# Predictions of a model fitted to DFT for materials that may not exist

ML-PBEsol + SOC predicts that hexagonal Zr5InAs3 (P6_3/mcm) has a ρ(300 K) of 64 micro-ohm cm.

ML-DFT-r2SCAN predicts that hexagonal Dy6Ga3P7 (P-6) has a ρ(300 K) of 45.6 micro-ohm cm.

ML-DFT-r2SCAN gives tetragonal SrPtN (P4/mmm) a ρ(300 K) of 6.4 micro-ohm cm.

ML-DFT-PBEsol gives orthorhombic Ga7Ge2 (Amm2) a ρ(300 K) of 15.7 micro-ohm cm.

ML-DFT-r2SCAN gives cubic FePt3Al4 (Im-3m) a ρ(300 K) of 11.0 micro-ohm cm.

ML-DFT-r2SCAN predicts that orthorhombic BaSn3GeIrAu3 (Fmmm) has a ρ(300 K) of 50 micro-ohm cm.

ML-PBEsol + SOC gives Hf6CoBi2 (P-62m) a ρ(300 K) of 69 micro-ohm cm.

ML-DFT-PBEsol predicts that Ni3PdZn4 (I4/mmm) has a ρ(300 K) of 3.78 micro-ohm cm.

ML-DFT-r2SCAN gives Mg2AuZn6 (C2/m) a ρ(300 K) of 11.2 micro-ohm cm.

ML-PBEsol + SOC predicts that tetragonal Hf2Cu (I4/mmm) has a ρ(300 K) of 30.4 micro-ohm cm.

ML-DFT-r2SCAN gives orthorhombic CaMnZn2 (Cmcm) a ρ(300 K) of 34.9 micro-ohm cm.

ML-DFT-r2SCAN gives tetragonal Na3Au2 (P4_2/mnm) a ρ(300 K) of 19.9 micro-ohm cm.

ML-DFT-PBEsol gives hexagonal ordered ScGa0.5Al2.5 (P6_3/mmc) a ρ(300 K) of 15.2 micro-ohm cm.

ML-DFT-r2SCAN predicts that orthorhombic ordered Ba0.25Sr0.75Fe5Ge3 (Cmcm) has a ρ(300 K) of 110 micro-ohm cm.

ML-DFT-r2SCAN gives rhombohedral Ca2Ni6Sn4Rh3 (R-3m) a ρ(300 K) of 34.4 micro-ohm cm.

ML-DFT-r2SCAN gives Mg2Nb4In2N5 (C2/m) a ρ(300 K) of 62 micro-ohm cm.

ML-DFT-r2SCAN gives Mo3Tc4Ge (P4/n) a ρ(300 K) of 71 micro-ohm cm.

ML-DFT-PBEsol gives monoclinic Ta2In7Mo7W12N12 (C2/m) a ρ(300 K) of 42.7 micro-ohm cm.

ML-DFT-r2SCAN predicts that monoclinic Hf3Cr7Cu3Ge10 (C2/m) has a ρ(300 K) of 124 micro-ohm cm.

ML-DFT-PBEsol predicts that Mn3As (Pm-3m) has a ρ(300 K) of 48 micro-ohm cm.

ML-DFT-r2SCAN predicts that monoclinic Mg7Al2Zn4Ag5 (Pm) has a ρ(300 K) of 10.1 micro-ohm cm.

ML-DFT-r2SCAN gives Hf3Cd4B4 (R-3m) a ρ(300 K) of 15.2 micro-ohm cm.

ML-DFT-r2SCAN predicts that TiV2AlI2 (P63/mmc) has a ρ(300 K) of 107 micro-ohm cm.

ML-DFT-r2SCAN gives trigonal Sc5Te6 (P-3m1) a ρ(300 K) of 64 micro-ohm cm.